Estimated by a model fitted to DFT

Task: estimate the ML-HSE result for Nb on Hf's site next to W on Hf's site in monoclinic HfO2 (P21/c).
Answer: binding energy (positive if they attract) (between neutral defects) 0.05 eV

Task: estimate the ML-HSE result for a defect pair of niobium incorporated on the aluminum sublattice and fluorine in an interstitial position in theta-Al2O3 (C2/m).
Answer: binding energy (positive if they attract) (Nb_Al(+2) + F_i(0) → Nb_Al–F_i(+2)) 0.24 eV